| Crystal | Space group | Theory | Enthalpy of formation [eV/atom] |
|---|---|---|---|
| Tc₃Cu₃B₈ | Pmm2 | ML-r2SCAN | -0.20 |
| Ba₂CaGeH₂O₄ | P4/mmm | ML-r2SCAN | -2.12 |
| Cu₂BiS | P3̄m1 | ML-r2SCAN | -0.09 |
| Li4Mn2CuNiF16 | R3 | ML-r2SCAN+U | -2.66 |
| Cu₂NiTe₂ | P2₁/m | ML-rev-vdW-DF2 | -0.08 |
| CuZn₃B₆O₁₃ | R3m | ML-r2SCAN | -2.21 |
| MgZnGa₂ | P4/mmm | ML-r2SCAN | -0.03 |
| AlIn5Cu5SnPd6 | C2/m | ML-r2SCAN | -0.35 |